ML-r2SCAN gives Zn3Ni20P6 (Fm-3m) a free-carrier plasma frequency of 2.7 eV.
ML-r2SCAN gives Y2Co2Cu (C2/c, no. 15) a free-carrier plasma frequency of 2.1 eV.